# Output of a DFT surrogate for materials that may not exist (not calculations)

Calculations on tetragonal Pd8Ge (space group I4/mmm) with ML-DFT (r2SCAN) yield a Drude plasma energy ħΩ_p of 5.06 eV.

With ML-r2SCAN+rVV10, we obtain for orthorhombic NaZn2AlS4 (space group Pmn2_1) (temperature: 300) a κ_L (avg., isotopically pure, 300 K, r2SCAN-BTE) of 4.9 W/mK.

With ML-r2SCAN+rVV10, we obtain for amorphous 95Sc2O3–5Al2O3 (mol%) (remark: a learned potential made the glass) a modulus of elasticity in tension of 139 GPa.

Calculations on LiTaC2F12 (space group R-3) with ML-DFT (r2SCAN) yield an effective mass of holes of 33 m₀.

Calculations on tetragonal K3NaNb4O12 (space group P4mm) with ML-DFT (r2SCAN) yield a bulk modulus B_0 of 144 GPa.

Calculations on the tetragonal La2Zn(001) surface (space group I4/mmm) with ML-RPBE yield an E_ads of OH (RPBE) of -1.75 eV.

Calculations on a TiIr3(100) [Pm-3m]/ScAlN2(110) [Pmc2_1] [wurtzite (10-10)] stack with ML-r2SCAN+rVV10 with HSE06 band edges (remark: this method failed a lab check) yield an electron Schottky barrier of 2.07 eV.

Calculations on rhombohedral As2Te2O (space group R-3m) with ML-r2SCAN and r2SCAN+rVV10 yield an electronic dielectric constant of 22.2.

With ML-DFT (r2SCAN), we obtain for amorphous Si79Ta15Mg6 oxide (remark: a learned potential made the glass) a formation energy per atom (ΔE_f) of -2.91 eV/atom.

Calculations on PdSe2(001) [Pbca] with a Nb(110) [Im-3m] overlayer with ML-r2SCAN+rVV10 (remark: this method failed a lab check) yield a W_sep of 2.91 J m-2.

Calculations on monolayer antimonene on Co(10-10) with ML-r2SCAN+rVV10 with HSE06 band edges (remark: this method failed a lab check) yield an electron Schottky barrier of 0.90 eV.

Calculations on orthorhombic Hf3TiN5 (space group Cmc2_1) with ML-DFT (r2SCAN) yield an estimated bandgap energy of 0.00 eV.

Calculations on the monoclinic CuNiO2(10-1) surface (space group C2/m) with ML-r2SCAN+U yield an ionization potential of 5.18 eV.

With ML-DFT (r2SCAN), we obtain for tetragonal La3Zn2Mo (space group P4/mmm) a formation energy of -0.06 eV/atom.

Calculations on TiN(001) on ZnWO4(010) (wolframite structure) with ML-r2SCAN+rVV10 with HSE06 band edges yield an electron Schottky barrier of 0.16 eV.

With ML-DFT (r2SCAN), we obtain for Sr3WO6 (space group P21/c) an ε_∞ (r2SCAN) of 3.93.

With ML-DFT (r2SCAN), we obtain for rhombohedral Na3Sr3IO8 (space group R-3m) an effective mass of holes of 3.7 m₀.

Calculations on GaH2Br5 (space group P1) with ML-hybrid DFT (HSE06) yield an estimated bandgap energy of 4.70 eV.

Calculations on C12H12Cl6N6Re (space group P-1) with ML-r2SCAN+rVV10 yield a formation energy of -0.21 eV/atom.

With ML-hybrid DFT (HSE06), we obtain for cubic Sc3AsSe3 (space group I4_132) a formation energy of -1.82 eV/atom.

With ML-DFT (r2SCAN), we obtain for amorphous W55Zr32N13 (remark: a learned potential made the glass) a formation energy per atom (E_form) of -0.06 eV/atom.

Calculations on a MgPt electrode on amorphous HfSiO4 with ML-DFT (r2SCAN) (remark: a learned potential made the glass) yield a work of separation with slabs frozen at the interface geometry of 1.54 J m-2.

With ML-r2SCAN+rVV10 with HSE06 band edges, we obtain for indium on the tellurium site (In_Te) in monoclinic Al2Te5 (space group C2/m) (remark: further charges may be stable) a transition level ε(-/0) measured from the VBM of 0.82 eV.

Calculations on a dilute Mn solute in tetragonal In (space group I4/mmm) with ML-DFT (r2SCAN) yield a solution energy relative to the elemental solute of 0.41 eV.

With ML-DFT (r2SCAN), we obtain for the (001) surface of LaTeI (space group Pmmn) an ionization potential of 6.25 eV.

Calculations on a gallium vacancy (V_Ga) in rhombohedral CaGa2Sb2O7 (space group R32) (at the chemical potential limit most favorable to the defect) with ML-r2SCAN with HSE06 band edges (remark: further charges may be stable) yield a formation energy with the Fermi level at midgap of 4.30 eV.

With ML-hybrid DFT (HSE06), we obtain for trigonal BaCa5Zr2FeO11 (space group P-3) an estimated bandgap energy of 3.15 eV.

Calculations on triclinic ScGe15Te31I (space group P1) with ML-r2SCAN+rVV10 yield an estimated bandgap energy of 0.47 eV.

Calculations on amorphous Zr47Al26Ba20Ta7 oxide with ML-r2SCAN+rVV10 (remark: a learned potential made the glass) yield a formation energy per atom (E_form) of -3.45 eV/atom.

With ML-r2SCAN+rVV10 with HSE06 band edges, we obtain for VTe2/monolayer BiOBr (remark: this method failed a lab check) an electron Schottky barrier of -0.01 eV.

Calculations on orthorhombic K4Li3Tl2Ga3F18 (space group Immm) with ML-DFT (r2SCAN) yield an ε_∞ (r2SCAN) of 2.38.

With ML-DFT (r2SCAN), we obtain for orthorhombic Ca2TaMoN5 (space group Cmc2_1) (remark: without LO-TO splitting) a highest phonon wavenumber at q = 0 (without LO–TO splitting) of 939 cm-1.